| crystal | theory | remark | result |
|---|---|---|---|
| Ti₂AlN on H-terminated diamond(110) | ML-r2SCAN with HSE06 band edges | this method failed a lab check | electron Schottky barrier 4.9 eV |
| BP(110) (F4̄3m) covered by SrZnO₂(100) (Pnma) | ML-r2SCAN+rVV10 with HSE06 band edges | - | barrier height for holes going from the film to the substrate -0.6 eV |